Estimated by a model fitted to DFT

{"compound": "monoclinic HfO2", "space_group": "P2_1/c, monoclinic", "system": "pair made of Sn on the Hf site and Mo on the Hf site", "method": "ML-HSE06", "binding energy for (Mo_Hf–Sn_Hf)^+ from Mo_Hf^+ + Sn_Hf^0 (energy released on pairing) [eV]": 0.07}
{"compound": "4H-SiC", "space_group": "P6_3mc, hexagonal", "system": "diffusion of the Ti_Si-V_Si complex, 2- charge state", "method": "surrogate r2SCAN", "migration barrier [eV]": 3.82}